These calculated values have been blurred a little, so none is exact.

In approximate r2SCAN+rVV10, the separation work associated with a film of Er(0001) on ZnSnF6(01-12) (remark: this method failed a lab check: work of separation) is 5.9 J/m2.
The entry for diffusion of the Pt(Al)-V(Al) complex in fcc Al records the approximate r2SCAN dopant–vacancy binding energy (positive for a bound pair) as 0.16 eV.
We consider Cr(i) migration in anatase TiO2 (+3 charge state, unpaired electrons: 3), for which the approximate r2SCAN 3D migration barrier is about 0.99 eV.
The approximate HSE06 energy on the substitutional site in the interior of Ge relative to the main interface site for Pb_Ge or Pb_Si at the Ge/Si(110) interface (1.59×10¹⁴/cm²) is about 0.02 eV.
